Learned estimates of DFT results for real and hypothetical materials (not first-principles results):

## BaPd₄Si₂ (space group Cmmm)
ML-r2SCAN results
fraction of incident sunlight absorbed by an opaque specimen: 43 %

## TmCoAs (space group F4̄3m)
ML-r2SCAN results
fraction of incident sunlight absorbed by an opaque specimen: 56 %

## Li₆Mg₅Al₉Pd₂₀ (space group R3̄m)
ML-r2SCAN results
fraction of incident sunlight absorbed by an opaque specimen: 29 %

## Zr₆NiZn₂ (space group P6̄2m)
ML-r2SCAN results
fraction of incident sunlight absorbed by an opaque specimen: 40 %

## Y₃Mn₂Ru₄ (space group P1̄)
ML-r2SCAN results
fraction of incident sunlight absorbed by an opaque specimen: 37 %

## Ba₂Mn₁₈Al₆Te₃C₃N (space group P4/mmm)
ML-r2SCAN results
fraction of incident sunlight absorbed by an opaque specimen: 50 %

## Mg₆Sc₆In₃₅Ga₄Se₃ (space group F4̄3m)
ML-r2SCAN results
fraction of incident sunlight absorbed by an opaque specimen: 27 %

## Mn₆Co₅Pt₃Au₁₀ (space group Amm2)
ML-r2SCAN results
fraction of incident sunlight absorbed by an opaque specimen: 37 %

## Y2RuMgAl (space group Imm2)
ML-r2SCAN results
fraction of incident sunlight absorbed by an opaque specimen: 41 %

## Ca₂Ni₇ (space group R3̄m)
ML-r2SCAN results
fraction of incident sunlight absorbed by an opaque specimen: 36 %

## LaMn4Pd12 (space group Fd-3m)
ML-r2SCAN results
fraction of incident sunlight absorbed by an opaque specimen: 42 %

## Y2Pt3Si4 (space group Cmce)
ML-r2SCAN results
fraction of incident sunlight absorbed by an opaque specimen: 46 %

## PdGe₄ (space group P4/mmm)
ML-r2SCAN results
fraction of incident sunlight absorbed by an opaque specimen: 25 %

## Sr2Pd2In3 (space group Cmcm)
ML-r2SCAN+rVV10 results
fraction of incident sunlight absorbed by an opaque specimen: 42 %

## Si₃Nb₂Ru₂ (space group P1̄)
ML-r2SCAN results
fraction of incident sunlight absorbed by an opaque specimen: 45 %

## Y₂Mn₂Zn₄Ga₈P₃ (space group I4mm)
ML-r2SCAN results
fraction of incident sunlight absorbed by an opaque specimen: 39 %